1. ZrS3 monolayer on an IrTe2 electrode: ML-r2SCAN+rVV10 with HSE06 band edges (remark: this method failed a lab check) n-SBH 0.4 eV
2. amorphous titanium silicon gallium oxide (Ti0.68Si0.17Ga0.15O1.925): ML-r2SCAN+rVV10 (remark: a learned potential made the glass) Young's modulus of elasticity 105 GPa
3. SnZrO4 [I4_1/amd, no. 141], Vac_O: ML-r2SCAN with HSE06 band edges (remark: further charges may be stable) (0/-1) level relative to the valence band maximum 4.2 eV
4. AlGeO3 [P-31m, no. 162]: ML-r2SCANh static dielectric constant 7
5. FeAgP2O7 [P2_1, no. 4], (001) surface plane: ML-r2SCAN+U E_surf 0.7 J/m²
6. Ag8Ti21Hf3N8 [P-42m, no. 111]: ML-DFT (r2SCAN) plasma frequency 2.0 eV
7. Ba4PdPt [C2/c]: ML-r2SCAN+rVV10 formation energy from the elements -0.5 eV/atom
8. Ca(NCl2SO3)2·4H2O [C2/c, no. 15]: ML-r2SCAN+rVV10 estimated energy gap 4.9 eV